Estimates, from a fitted model

Each compound, then its ML-estimated band gap [electron volts]
Rb2LiAuCl6 is 1.96
Lu3TaS7 is 1.60
HoPdO3 is 1.33
AgCoS2 is 0.99
Rb3VSe4 is 1.83
CeSF0.9Cl0.1 is 2.12
Lu2SiTiO7 is 3.84
Ba2P2Se5 is 2.02
Sr2AlZnP3 is 1.60
ZnSiSe3 is 2.71
Gd3AlH12 is 3.16
Cu2SiO3 is 2.77
AlSiAgSe4 is 2.90
CsV2PSe10 (space group Pc, No. 7) is 1.13
MgBeGe2P4 is 1.97
KFe(WO4)2 is 2.50
In0.68Ba0.32TaO4 is 3.76
Al1.8ZnFe0.2O4 (space group Fd-3m, No. 227) is 4.29
Er2W2S2O13 is 3.89
Sr3Nb2O8 is 5.13
Ga1.23Fe0.77O3 (space group C2/m) is 2.46
BaAg2SnSe3.7S0.3 is 1.44
MgS4W is 2.05
Li2H16SO12 is 7.07
Fe0.33Ga1.67O3 is 3.08
In2Bi3S7I is 1.56
Ce3Ag0.729Cu0.081SnS7 is 1.93
Cs0.8Rb0.2Au (space group Pm-3m, No. 221) is 2.23
Cd4GeTe6Mn0.005Zn0.0001 is 1.06
Zn0.74Cd0.26Te is 1.99
Sm3Sb0.8Mo0.2O3 (space group C2/m) is 0.77
FeN0.9P0.1 is 0.80